ML estimates for known or invented materials (not simulated directly).

Q: What does ML-DFT-r2SCAN give for AgMgRhF6 (space group P-31c)?
A: The mean sound speed is 2.19 km/s.

Task: estimate the ML-r²SCAN+rVV10 result for Cd3DyTe2 (space group P-3m1).
Answer: mean sound speed 1.51 km/s